Estimates from a network trained on simulations for real and hypothetical materials (not simulated directly):

ScMoO4 (space group C2/c, monoclinic) by ML-r2SCAN+U (remark: without LO-TO splitting) => highest zone-center phonon 806 cm⁻¹
SrAl2P2 (space group P21/c, monoclinic) by ML-r²SCAN (remark: without LO-TO splitting) => highest zone-center phonon 438 cm⁻¹
YGa2Se4 (space group I422, tetragonal) by ML-r2SCAN+rVV10 (remark: without LO-TO splitting) => highest zone-center phonon 274 cm⁻¹
GdO2 (space group P-1, triclinic) by ML-r²SCAN (remark: without LO-TO splitting) => highest zone-center phonon 938 cm⁻¹
ZrSO4 (space group Ima2) by ML-HSEsol (remark: without LO-TO splitting) => highest zone-center phonon 1088 cm⁻¹
AlAsSe4 (space group I222, orthorhombic) by ML-r2SCAN+rVV10 (remark: without LO-TO splitting) => highest zone-center phonon 395 cm⁻¹
InClF2 (space group P3221) by ML-r2SCAN+rVV10 (remark: without LO-TO splitting) => highest zone-center phonon 519 cm⁻¹
CaZnP (space group C2/m, monoclinic) by ML-r²SCAN (remark: without LO-TO splitting) => highest zone-center phonon 299 cm⁻¹